BeCe2N2S2 (C2/m) by ML-r2SCAN → r2SCAN gap without the coupling 1.03 eV
ReK3TeO8 (R3m) by ML-r2SCAN → r2SCAN gap without the coupling 3.64 eV
SnCs3Te3 (Imm2) by ML-r2SCAN → r2SCAN gap without the coupling 1.39 eV
Ba2PF (R3m) by ML-r2SCAN → r2SCAN gap without the coupling 1.51 eV
CeBa3Se7 (Imm2) by ML-r2SCAN → r2SCAN gap without the coupling 0.84 eV
RbYNa2Br6 (P2/m) by ML-r2SCAN → r2SCAN gap without the coupling 4.80 eV
MgWMo2N6 (R3m) by ML-r2SCAN → r2SCAN gap without the coupling 0.84 eV
BeGe2P2 (P2) by ML-r2SCAN → r2SCAN gap without the coupling 0.70 eV
NaFrS (P4/nmm) by ML-r2SCAN → r2SCAN gap without the coupling 2.73 eV
C12H6N2O3 (P-1) by ML-r2SCAN → r2SCAN gap without the coupling 2.14 eV
C7H3LiN2O6 (P21/c) by ML-r2SCAN → r2SCAN gap without the coupling 2.44 eV
TiKHF6 (P1) by ML-r2SCAN → r2SCAN gap without the coupling 5.35 eV